Learned estimates of DFT results for materials that may not exist

LaBiCu₂O₂Se₂ (space group P4mm, no. 99), hydrogen at an interstitial site (Hᵢ), in the growth regime where the defect forms most readily | ML-r²SCAN with HSE06 band edges (remark: further charges may be stable) | formation energy in the 0 charge state with the Fermi level at the valence band maximum: 1.84 eV
CsIrO₄ (space group I4₁/a, no. 88) | ML-DFT (r2SCAN) | splitting between the top valence band and the next same-spin band: 0.000 eV
CsLi2AlF6 (space group P-1) | ML-r²SCAN shifted to the HSE06 gap | direct-transition absorption onset at α = 1 × 10⁴ cm⁻¹: 9.60 eV
Hf₃IrF₂Zr₃ (space group P6̄2m, no. 189) | ML-DFT (r2SCAN) | smallest principal value of unscreened ħω_p: 1.96 eV